Machine-learning estimates, not calculations

With ML-estimated HSE06, we obtain for Mn on Al's site next to Zn on Al's site in α-Al2O3 in R-3c an energy released by the reaction Mn_Al(+1) + Zn_Al(0) → Mn_Al–Zn_Al(+1) of 0.84 eV.
Calculations on the P_O-Y_Hf complex in monoclinic HfO2 with ML-HSE06 (remark: shallow levels aren't counted) yield a distance of the 0/-2 level below the conduction band of 2.88 eV.
With ML-predicted r2SCAN, we obtain for Sn_Si with a neighbouring V_Si [0] in 3C-SiC a hopping barrier for long-range diffusion of 5.59 eV.